Machine-learning estimates, not calculations

{"formula": "monoclinic HfO₂", "sg": "P2₁/c", "case": "Se-Sr pair (SeO–SrHf)", "xc": "surrogate HSE06", "pairing energy (positive means attraction) for (Se_O–Sr_Hf)′′ from Se_O× + Sr_Hf′′ [eV]": 0.48}
{"formula": "InGaZnO4", "sg": "P2/m", "case": "Re on Zn's site next to Sn on Zn's site, an ordered alloy", "xc": "ML-predicted HSE06", "pairing energy (positive means attraction) for (Re_Zn–Sn_Zn)••••• from Re_Zn••• + Sn_Zn•• [eV]": -1.65}
{"formula": "4H-SiC", "sg": "P63mc", "case": "Ge on C's site next to Si on C's site", "xc": "estimated HSE06", "pairing energy (positive means attraction) for (Ge_C–Si_C)× from Ge_C× + Si_C× [eV]": -0.14}
{"formula": "zinc-blende GaAs", "sg": "F-43m", "case": "Lu on Ga's site next to Mg on Ga's site", "xc": "estimated HSE06", "pairing energy (positive means attraction) for (Lu_Ga–Mg_Ga)′ from Lu_Ga× + Mg_Ga′ [eV]": 0}
{"formula": "alpha-quartz SiO2", "sg": "P3221", "case": "As on Si's site next to Sr on Si's site", "xc": "ML-estimated HSE06", "pairing energy (positive means attraction) for neutral defects [eV]": 3.89}
{"formula": "alpha-GaN", "case": "Al substituting for Ga neighboring a vanadium interstitial", "xc": "surrogate HSE06", "pairing energy (positive means attraction) for (Al_Ga–vanadiumᵢ)× from Al_Ga× + vanadiumᵢ× [eV]": 0.07}
{"formula": "θ-Al2O3", "sg": "C2/m", "case": "Mn on Al's site next to interstitial Co", "xc": "estimated HSE06", "pairing energy (positive means attraction) for (Mn_Al–Coᵢ)′′ from Mn_Al′ + Coᵢ′ [eV]": 0.27}
{"formula": "c-BN", "case": "F-H pair (F_N–Hᵢ)", "xc": "ML-predicted HSE06", "pairing energy (positive means attraction) for (F_N–Hᵢ)• from F_N• + Hᵢ× [eV]": 3.72}